SrCuScS3 [Cmcm] / ML-r2SCAN / mean lattice thermal conductivity with one isotope of each element at 300 K by the Boltzmann equation in r2SCAN: 2.91 W/(m K)
Sr4LiP4H3O16 [I4_1/a] / ML-r2SCAN / mean lattice thermal conductivity with one isotope of each element at 300 K by the Boltzmann equation in r2SCAN: 1.39 W/(m K)
SbTeAt [P3m1], temperature: 300 / ML-r2SCAN / mean lattice thermal conductivity with one isotope of each element at 300 K by the Boltzmann equation in r2SCAN: 1.54 W/(m K)
Mg2ZnP2 [P21/m] / ML-r2SCAN+rVV10 / mean lattice thermal conductivity with one isotope of each element at 300 K by the Boltzmann equation in r2SCAN: 2.04 W/(m K)
CaAl2Si2O8 [P-3c1] / ML-r2SCAN / mean lattice thermal conductivity with one isotope of each element at 300 K by the Boltzmann equation in r2SCAN: 9.8 W/(m K)
Cs2ThCl8 [P6/mmm], at 300 K / ML-r2SCAN+rVV10 / isotopically pure lattice thermal conductivity: 0.48 W/(m K)
KTlTiO3 [Pbcm], calculated at 300 K / ML-r2SCAN / isotopically pure lattice thermal conductivity: 1.10 W/(m K)
Rb2LiTaSe2O2 [Pc], at 300 K / ML-r2SCAN / isotopically pure lattice thermal conductivity: 0.60 W/(m K)
Cr4SiS8 [Pmmn], at 300 K / ML-r2SCAN / isotopically pure lattice thermal conductivity: 13.9 W/(m K)
Mg2CoCr3S8 [R-3m], calculated at 300 K / ML-r2SCAN / isotopically pure lattice thermal conductivity: 19.0 W/(m K)
Cs4Hg3Zn3Si2Se12 [C2/c] / ML-r2SCAN / mean lattice thermal conductivity with one isotope of each element at 300 K by the Boltzmann equation in r2SCAN: 0.319 W/(m K)
PbSi3Se4 [R3m] / ML-r2SCAN+rVV10 / mean lattice thermal conductivity with one isotope of each element at 300 K by the Boltzmann equation in r2SCAN: 1.57 W/(m K)
K2Na3Nb5O15 [C2/m], calculated at 300 K / ML-r2SCAN / isotopically pure lattice thermal conductivity: 2.44 W/(m K)
CaAl3SiCON3 [R3m] / ML-r2SCAN / mean lattice thermal conductivity with one isotope of each element at 300 K by the Boltzmann equation in r2SCAN: 65 W/(m K)
Cs3BaNb3N2O10 [P1], calculated at 300 K / ML-r2SCAN / isotopically pure lattice thermal conductivity: 1.02 W/(m K)
MnSi2Sn6C10N20 [P-1], calculated at 300 K / ML-r2SCAN / isotopically pure lattice thermal conductivity: 1.99 W/(m K)
Nd3Si2S8Br [C2/c], calculated at 300 K / ML-r2SCAN / isotopically pure lattice thermal conductivity: 0.93 W/(m K)
BaBe2Te3 [Cmc2_1], temperature: 300 / ML-r2SCAN+rVV10 / mean lattice thermal conductivity with one isotope of each element at 300 K by the Boltzmann equation in r2SCAN: 2.46 W/(m K)
Na2CS3 [P21/c] / ML-r2SCAN+rVV10 / mean lattice thermal conductivity with one isotope of each element at 300 K by the Boltzmann equation in r2SCAN: 0.80 W/(m K)
Ca8InP4Rh3O24 [P21/c], at 300 K / ML-r2SCAN / isotopically pure lattice thermal conductivity: 2.57 W/(m K)
Rb4TeSe [P4/mmm] / ML-r2SCAN+D4 / mean lattice thermal conductivity with one isotope of each element at 300 K by the Boltzmann equation in r2SCAN: 1.31 W/(m K)
K2NaBP2 [C2/m], calculated at 300 K / ML-r2SCAN+rVV10 / isotopically pure lattice thermal conductivity: 0.98 W/(m K)
Zn2SnSiAs4 [I-4], calculated at 300 K / ML-r2SCAN+rVV10 / isotopically pure lattice thermal conductivity: 16.4 W/(m K)
Ca6Gd6Hf3RhO24 [P-1], at 300 K / ML-r2SCAN / isotopically pure lattice thermal conductivity: 2.47 W/(m K)